Surrogate-model predictions

ML-DFT-r2SCAN gives C migration by the interstitial mechanism in SnO2 (space group P42/mnm) (rutile, charge +2) a migration barrier of 1.26 eV.
ML-estimated DFT-HSE06 gives In migration by the interstitial mechanism in Ga2O3 (space group C2/m) (β-phase, charge +1) a migration barrier of 0.81 eV.
ML-predicted DFT-r2SCAN gives migration of the Cu_{Cd}–V_{Cd} pair in zincblende cadmium telluride (q=-2) a migration barrier of 1.21 eV.
ML-predicted DFT-HSE06 gives migration of the Se_{As}–V_{As} pair in zincblende aluminum arsenide (q=-2) a migration barrier of 2.92 eV.
estimated DFT-r2SCAN predicts that silicon diffusing interstitially in bulk 2H-tungsten diselenide (q=-2) has a migration barrier of 1.28 eV.
ML-predicted DFT-HSE06 predicts that nitrogen diffusing interstitially in zincblende gallium phosphide (q=0) has a migration barrier of 1.4 eV.
ML-predicted DFT-r2SCAN predicts that tungsten diffusing interstitially in α-quartz germanium dioxide (q=+3) has a migration barrier of 1.53 eV.
surrogate DFT-HSE06 gives zinc diffusing interstitially in diamond-cubic carbon (q=0) a migration barrier of 2.4 eV.
surrogate DFT-HSE06 gives silver diffusing interstitially in polar orthorhombic hafnium oxide (q=-1) a migration barrier of 1.15 eV.
ML-predicted DFT-r2SCAN predicts that migration of the N_{Si}–V_{Si} pair in 3C-silicon carbide (q=0) has a migration barrier of 6.35 eV.
ML-estimated DFT-r2SCAN predicts that copper diffusing interstitially in α-quartz silica (q=+2) has a migration barrier of 0.14 eV.
ML-DFT-r2SCAN predicts that chlorine diffusing interstitially in diamond-cubic germanium (q=-1) has a migration barrier of 1.14 eV.
ML-predicted DFT-HSE06 predicts that C migration by the vacancy mechanism in Si3N4 (space group P63/m) (β-phase, on N's site, paired with a vacancy of N, charge +2) has a migration barrier of 3.95 eV.
surrogate DFT-r2SCAN gives tungsten diffusing interstitially in zincblende zinc selenide (q=+2) a migration barrier of 1.09 eV.
surrogate DFT-r2SCAN predicts that chromium diffusing interstitially in zincblende gallium arsenide (q=+2) has a migration barrier of 0.72 eV.
ML-estimated DFT-r2SCAN predicts that hafnium diffusing interstitially in zincblende zinc telluride (q=+4) has a migration barrier of 1.67 eV.
surrogate DFT-r2SCAN gives Re migration by the interstitial mechanism in HfSiO4 (space group I41/amd) (zircon-type, charge 0) a migration barrier of 1.21 eV.
ML-DFT-HSE06 gives tungsten diffusing interstitially in cuprite cuprous oxide (q=+2) a migration barrier of 1.15 eV.
surrogate DFT-HSE06 predicts that migration of the As_{La}–V_{La} pair in hexagonal lanthanum oxide (q=-1) has a migration barrier of 2.14 eV.
ML-DFT-r2SCAN gives migration of the F_{O}–V_{O} pair in bixbyite scandium oxide (q=+3) a migration barrier of 1.08 eV.
ML-estimated DFT-r2SCAN gives As migration by the interstitial mechanism in HfZrO4 (space group Pc) (ordered ferroelectric, charge +1) a migration barrier of 1.21 eV.
surrogate DFT-r2SCAN predicts that migration of the Hf_{Be}–V_{Be} pair in wurtzite beryllium oxide (q=0) has a migration barrier of 2.49 eV.
estimated DFT-r2SCAN gives cobalt diffusing interstitially in ordered crystalline IGZO (q=+3) a migration barrier of 1.44 eV.
surrogate DFT-r2SCAN gives Mn migration by the interstitial mechanism in BAs (space group F-43m) (zinc-blende, charge +2) a migration barrier of 1.87 eV.